ML estimates (not first-principles results)

We ran ML-r2SCAN+rVV10 with HSE06 band edges on a Pt(111) (Fm-3m)/PbSe(111) (Fm-3m) stack (remark: this method failed a lab check) and found that its electron barrier is 0.2 eV.

When P63/mmc Ti2GaC(0001) on F-43m BeS(100) is calculated with ML-r2SCAN+rVV10 with HSE06 band edges (remark: this method failed a lab check), the electron barrier is 1.2 eV.

When a WTe2(001) (Pmn2_1)/ZrO2(001) (P4_2/nmc) stack is calculated with ML-r2SCAN+rVV10 with HSE06 band edges (remark: this method failed a lab check), the electron barrier is 1.7 eV.

When a FeNi3(100) (Pm-3m)/HfSiO4(101) (I4_1/amd) stack is calculated with ML-r2SCAN+rVV10 with HSE06 band edges (remark: this method failed a lab check), the electron barrier is 3.4 eV.

When a CuSe2(101) (Pnnm)/RuTe2(100) (Pa-3) stack is calculated with ML-r2SCAN+rVV10 with HSE06 band edges (remark: this method failed a lab check), the electron barrier is -0.2 eV.

We ran ML-r2SCAN+rVV10 with HSE06 band edges on a ZrGe2(001) (Cmcm)/GeTe(11-20) (R3m) stack (remark: this method failed a lab check) and found that its electron barrier is 0.6 eV.

When an Ag(100) (Fm-3m)/Ge2As2Te5(0001) (P-3m1) stack is calculated with ML-r2SCAN+rVV10 with HSE06 band edges (remark: this method failed a lab check), the electron barrier is 0.0 eV.

We ran ML-r2SCAN+rVV10 with HSE06 band edges on C2/c Cu6Sn5(110) on Fm-3m Mg2Sn(111) (remark: this method failed a lab check) and found that its electron barrier is 0.1 eV.

When a CuS(0001) (P6_3/mmc)/CaF2(111) (Fm-3m) stack is calculated with ML-r2SCAN+rVV10 with HSE06 band edges (remark: this method failed a lab check), the electron barrier is 3.3 eV.

When an YSi2(001) (I4_1/amd)/Bi2SiO5(110) (Cmc2_1) stack is calculated with ML-r2SCAN+rVV10 with HSE06 band edges (remark: this method failed a lab check), the electron barrier is 0.8 eV.

When a CrB(010) (Cmcm)/Sb2S3(100) (Pnma) stack is calculated with ML-r2SCAN+rVV10 with HSE06 band edges (remark: this method failed a lab check), the electron barrier is 0.8 eV.

When a PdCoO2(01-12) (R-3m)/CaZn2As2(10-11) (P-3m1) stack is calculated with ML-r2SCAN+rVV10 with HSE06 band edges (remark: this method failed a lab check), the electron barrier is 1.1 eV.

When a PdSi(011) (Pnma)/Cu2ZnGeTe4(001) (I-4) stack is calculated with ML-r2SCAN+rVV10 with HSE06 band edges (remark: this method failed a lab check), the electron barrier is 0.0 eV.

When a Nb4N5(100) (I4/m)/Sc2O2S(0001) (P6_3/mmc) stack is calculated with ML-r2SCAN+rVV10 with HSE06 band edges (remark: this method failed a lab check), the electron barrier is 0.7 eV.

When Fm-3m Ir(111) on R-3m RbLuO2(0001) is calculated with ML-r2SCAN+rVV10 with HSE06 band edges (remark: this method failed a lab check), the electron barrier is 4.3 eV.

When a TaNi3(001) (Pmmn)/Cs2SnCl6(111) (Fm-3m) stack is calculated with ML-r2SCAN+rVV10 with HSE06 band edges (remark: this method failed a lab check), the electron barrier is 0.2 eV.

We ran ML-r2SCAN+rVV10 with HSE06 band edges on a Pb(111) (Fm-3m)/MnS(100) (Fm-3m) stack (remark: this method failed a lab check) and found that its electron barrier is 1.4 eV.

When an YGe(010) (Cmcm)/Li2S(111) (Fm-3m) stack is calculated with ML-r2SCAN+rVV10 with HSE06 band edges (remark: this method failed a lab check), the electron barrier is 0.8 eV.

We ran ML-r2SCAN+rVV10 with HSE06 band edges on a LuPd(111) (Pm-3m)/Ag2SO4(001) (Fddd) stack (remark: this method failed a lab check) and found that its electron barrier is 0.6 eV.

We ran ML-r2SCAN+rVV10 with HSE06 band edges on an In(110) (I4/mmm)/ThCu2P2(0001) (P-3m1) stack (remark: this method failed a lab check) and found that its electron barrier is 0.0 eV.

We ran ML-r2SCAN+rVV10 with HSE06 band edges on a Hf(10-11) (P6_3/mmc)/PbTiO3(100) (P4mm) stack (remark: this method failed a lab check) and found that its electron barrier is 0.2 eV.

When Pbcn W2C(010) on P63/mmc SrCuAs(10-10) is calculated with ML-r2SCAN+rVV10 with HSE06 band edges (remark: this method failed a lab check), the electron barrier is 0.6 eV.

When a NdMg2(111) (Fd-3m)/Cs2ZrCl6(110) (Fm-3m) stack is calculated with ML-r2SCAN+rVV10 with HSE06 band edges (remark: this method failed a lab check; 4f levels left out), the electron barrier is 0.3 eV.

We ran ML-r2SCAN+rVV10 with HSE06 band edges on a Pr(0001) (P6_3/mmc)/CdO(100) (Fm-3m) stack (remark: this method failed a lab check; 4f levels left out) and found that its electron barrier is -1.1 eV.